- Na₂SrMo₂O₈(201̄) surface (space group #15): ML-r²SCAN surface energy γ 0.39 J/m2
- Cs₂LiBiS₃(100) surface (space group #62): ML-r²SCAN surface energy γ 0.20 J/m2
- Ca3GeS2O9 (space group P63): ML-r²SCAN hole effective mass 7.4 m_0
- amorphous Ge21Sb18Te61: an ML model of a learned potential specific mass 5.73 g/cm^3
- In(101) on WC-ended W2C(110) (ζ-Fe2N structure): ML-r2SCAN+rVV10 (remark: this method failed a lab check) ideal work of separation (W_sep) 2.44 J/m2
- Na₂CdSnTe₄ (space group #121): ML-r²SCAN predicted band-gap energy 0.86 eV
- GeSn (3.125% Sn)/InGaP (50% In) interface, strained to In₀.₃₇₅Al₀.₆₂₅As (001): ML-HSE06+SOC (remark: this method failed a lab check) ΔEv (Ge₀.₉₆₈₇₅Sn₀.₀₃₁₂₅ relative to In₀.₅Ga₀.₅P) 0.94 eV
- amorphous Ti61Sn23Zn11W5 oxide: ML-r2SCAN+rVV10 (remark: a learned potential made the glass) gravimetric density 4.98 g/cm^3
- Fe(110) on Zr-terminated SrZrO₃(101) (orthorhombic perovskite structure): ML-r2SCAN+rVV10 with HSE06 band edges n-type Schottky barrier height 1.85 eV
- Co₂SbPH₁₆ (space group #39): ML-r²SCAN electronic dielectric constant 4.08
- Mg₀.₅₂Bi₀.₃Nb₀.₁₈Ox glass: ML-r2SCAN+rVV10 (remark: a learned potential made the glass) gravimetric density 5.77 g/cm^3
- Cu(001) on SrO(001) (rock salt structure): ML-r2SCAN+rVV10 with HSE06 band edges n-type Schottky barrier height 2.20 eV
- ZnP2O6 (space group F-43m), (111) surface: ML-r²SCAN ionization potential 7.90 eV
- scandium in copper at 550 K: ML-r²SCAN grain boundary segregation free energy -0.83 eV
- RuAl(110) on SrSnO₃(001) (orthorhombic perovskite structure): ML-r2SCAN+rVV10 (remark: this method failed a lab check) ideal work of separation (W_sep) 2.27 J/m2
- Zn4V2O9 (space group P21), Ru on V's site, in the growth that favours it most: ML-r2SCAN with HSE06 band edges (remark: further charges may be stable) formation energy with the Fermi level at midgap 1.63 eV
- HfZr4C4 (space group P2/c): ML-r²SCAN enthalpy of formation -0.96 eV/atom
- HoTl(100)/Er(0001) interface: ML-r2SCAN+rVV10 (remark: this method failed a lab check) separation work 2.45 J/m2
- SrVW₂O₇ (space group #63), at 300 K: ML-r2SCAN+U kL (no isotope scattering) 8.1 W/(m K)
- RbZn₄(BO₃)₃ (space group #13): ML-r²SCAN me* 0.48 m_0
- C₅H₈F₄S₂O (space group #15): ML-r2SCAN+rVV10 me* 4.2 m_0
- Zr₆AlGaC₂ (space group #2): ML-r²SCAN predicted band-gap energy 0.00 eV
- hafnium(II) chloride (space group #160): ML-r2SCAN+rVV10 hole effective mass 0.55 m_0
- Pd₃Si₂(100) surface (space group #63): an ML model of the study of adsorption in HSE06+D4 (starting from r2SCAN's structures) H adsorption energy (HSE06+D4) -0.32 eV